# A fitted model's guesses for real and hypothetical materials

Q: What does ML-r2SCAN give for CaAgAu₂Ga (space group I4̄m2)?
A: The shear modulus is 15 GPa.

Task: estimate the ML-r2SCAN result for Y₄W₅O₁₇ (space group P1̄).
Answer: static εr 20

Task: estimate the ML-r2SCAN result for the (011) surface of CaCu5V2O12 (space group C2).
Answer: surface energy γ 0.8 J/m²

Task: estimate the ML-r2SCAN+rVV10 result for a film of triclinic HfZrO₄(001) [baddeleyite (001)] on Sr₃SiO₅(110) (remark: this method failed a lab check).
Answer: work of separation 1.6 J/m²